# Estimates from a network trained on simulations

ML-r2SCAN run on film of Al on AlP (001) finished: interfacial energy σ = 0.99 J/m^2